# A fitted model's guesses (not calculations)

Formula & Space group & System & Functional & Remark & Result \\
\hline
Rb2Te3 & Cmc21 & Te vacancy, in the growth that favours it most & ML-r2SCAN+rVV10 with HSE06 band edges & further charges may be stable & energy of defect formation with the Fermi level at the gap centre 0.52 eV \\
monoclinic In$_4$GeO$_8$ & No. 12 & Al substitutional on Ge (AlGe), in the growth that favours it most & ML-r2SCAN with HSE06 band edges & further charges may be stable & energy of defect formation with the Fermi level at the gap centre 1.31 eV \\
bismutocolumbite (BiNbO$_4$) & - & interstitial Na ($\mathrm{Na_{i}}$) & an ML model of the study of a defect (r2SCAN, against HSE06's band edges) & further charges may be stable & ΔE$_f$ of the defect at midgap under optimal growth conditions for its formation 1.09 eV \\
trigonal BaRa(CO$_3$)$_2$ & No. 150 & Ra-on-Ba antisite defect (RaBa), in the growth that favours it most & ML-r2SCAN with HSE06 band edges & further charges may be stable & energy of defect formation with the Fermi level at the gap centre -0.01 eV \\
tetragonal intermetallic Ba$_3$Sn$_2$ & No. 96 & Zn substitutional on Sn (ZnSn), in the growth that favours it most & ML-r2SCAN with HSE06 band edges & further charges may be stable & energy of defect formation with the Fermi level at the gap centre 1.01 eV \\
monoclinic C$_{18}$H$_{19}$N & No. 5 & N-on-H antisite defect (NH), in the growth that favours it most & ML-r2SCAN+rVV10 with HSE06 band edges & further charges may be stable & energy of defect formation with the Fermi level at the gap centre 0.73 eV \\
triclinic Ge$_2$B$_2$O$_5$ & No. 1 & F substitutional on O (FO), in the growth that favours it most & ML-r2SCAN with HSE06 band edges & further charges may be stable & energy of defect formation with the Fermi level at the gap centre 1.35 eV \\
Cs11Sb3O13 & Pm & Sb on Cs's site, in the growth that favours it most & ML-r2SCAN with HSE06 band edges & further charges may be stable & energy of defect formation with the Fermi level at the gap centre 1.20 eV \\